- Ta0.74Ba0.11Si0.08Ge0.07Ox glass: ML-r2SCAN+rVV10 (remark: a learned potential made the glass) formation energy -3.00 eV/atom
- PtRu5Y6 (Immm), (013) surface plane: ML-DFT (r2SCAN) adsorption energy of H by r2SCAN -1.21 eV